Output of a DFT surrogate for possibly hypothetical materials (not calculations)

[ML-PBEsol+U] monoclinic RuTm2Se5 (space group P21/c) (remark: without LO-TO splitting): highest-frequency Γ mode without LO–TO splitting = 254 1/cm
[ML-r2SCAN] orthorhombic GaAuSiO5 (space group Pmma): valence-band hole effective mass = 2.40 m0
[ML-HSE06] orthorhombic Ga5P3Se3 (space group Pmm2), Mg-on-Ga substitution (MgGa) (remark: further charges may be stable): transition level ε(0/1−) measured from the VBM = 0.39 eV
[ML-r2SCAN] orthorhombic Sn2La5Sb (space group Cccm): shear modulus = 24.7 GPa
[ML-r2SCAN] a-(SnO2)0.654(In2O3)0.258(MgO)0.088 (remark: a learned potential made the glass): static relative permittivity ε_r = 15.1
[ML-r2SCAN] amorphous Se84Zn16 oxide (remark: a learned potential made the glass): static relative permittivity ε_r = 9.4
[ML-r²SCAN, quasi-harmonic to first order] tetragonal Be3Ni4Mn (space group P4/mmm): r²SCAN orientation-averaged coefficient of linear thermal expansion at 300 K = 10.0 ×10⁻⁶ K⁻¹
[an ML model of a dielectric-dependent hybrid+SOC] Ba0.5Sr0.5HfO3/CaZrO3 on KTaO3(001) (remark: this method failed a lab check): CBO (CaZrO3 − Ba0.5Sr0.5HfO3) = 0.24 eV